Rough figures, taken from calculations and perturbed at random

bulk 2H-MoS2, Ti_Mo substitutional defect paired with C occupying one S site at nearest-neighbour distance by approximate HSE06 -> binding energy of the 0 complex 0.38 eV
monoclinic ZrO2, La replacing a Zr atom paired with Ti in place of one Zr atom by approximate HSE06 (remark: the host may rearrange around La_Zr–Ti_Zr(+1)) -> energy gain upon La_Zr(0) + Ti_Zr(+1) → La_Zr–Ti_Zr(+1) 0.29 eV
diamond-cubic C, vanadium hopping between interstitial positions, charge state +1 by approximate r2SCAN -> three-dimensional migration energy 3.29 eV
4H-SiC, P on Si's site next to interstitial N by approximate HSE06 -> transition level above valence band (+1/0) 1.81 eV
monoclinic HfO2, W at a Hf site next to a Zr_Hf substitution by approximate HSE06 -> transition level above valence band (+2/+1) 3.14 eV
α-quartz SiO2, C_Si substitutional defect and Zr occupying one Si site side by side by approximate HSE06 -> energy gain upon C_Si(+1) + Zr_Si(0) → C_Si–Zr_Si(+1) 1.18 eV
2H-AlN, nearest-neighbor pair of Zr in place of one Al atom and Ge replacing an Al atom by approximate HSE06 -> binding energy (positive if they attract) (Ge_Al(-1) + Zr_Al(+1) → Ge_Al–Zr_Al(0)) 1.49 eV
BN (space group F-43m), Mg_B-Mg_B complex by approximate HSE06 -> (-1/-2) level measured from the valence band maximum 2.72 eV
beta-Ga2O3 (space group C2/m), S on the O site paired with a missing O atom by approximate HSE06 (remark: S_O–v_O(+6) may not be converged; the host may rearrange around S_O–v_O(+6)) -> transition level above valence band (+6/+4) -0.1 eV
alpha-Al2O3, Ge-on-Al substitution immediately neighbouring a vacancy left by a missing Al atom by approximate HSE06 (remark: Ge_Al–v_Al(-4) may not be converged; Ge_Al–v_Al can rearrange into a lower defect; some electrons of Ge_Al(-3) may be the host's own; v_Al can rearrange into a lower defect) -> binding energy (positive if they attract) (Fermi level at the conduction band's bottom) -0.86 eV
silicon, Al_Si-C_i pair by approximate HSE06 (remark: Al_Si–C_i can rearrange into a lower defect) -> charge-conserving binding energy for Al_Si(-1) + C_i(0) → Al_Si–C_i(-1) 0.51 eV
hafnon (HfSiO4), nearest-neighbor pair of Ti replacing a Hf atom and substitutional La on the Hf sublattice by approximate HSE06 -> transition level for +2/+1 relative to the VBM 0.26 eV